Estimates, from a fitted model

For each compound: ML-estimated linear thermal expansion coefficient [10⁻⁶/K]; ML-estimated atomic volume [Å³]
Mo<sub>4.4</sub>Ni<sub>0.6</sub>O<sub>12</sub>F<sub>3</sub> is 14.2, 13.8
CsF<sub>0.9</sub>Br<sub>0.1</sub> is 38.0, 29
RbSrBr<sub>3</sub> is 34.6, 38
Ba<sub>0.04</sub>Sr<sub>0.96</sub>Al<sub>2</sub>Si<sub>2</sub>O<sub>8</sub> is 6.1, 13.6
Mo3Mn0.26Au0.74 is 8.0, 15.7
Sr<sub>2</sub>LaVO<sub>6</sub> is 9.2, 15.6
Cl<sub>5</sub>Pb is 30.6, 31
rhombohedral CsYO<sub>2</sub> (R-3m, #166) is 12.9, 18.4